TiAl(101)/Si-terminated Ti3SiC2(0001) (312 MAX type); ML-r²SCAN+rVV10 (remark: this method failed a lab check); ideal work of separation 3.7 J/m²
Pd(001)/TaN(001) (rock salt structure); ML-r²SCAN+rVV10 (remark: this method failed a lab check); ideal work of separation 3.7 J/m²
TiN(001)/Sc-terminated ScB2(0001) (aluminium diboride type); ML-r²SCAN+rVV10 (remark: this method failed a lab check); ideal work of separation 2.3 J/m²
AgMg(110) on LaOCl(001) (matlockite structure); ML-r²SCAN+rVV10 (remark: this method failed a lab check); ideal work of separation 0.3 J/m²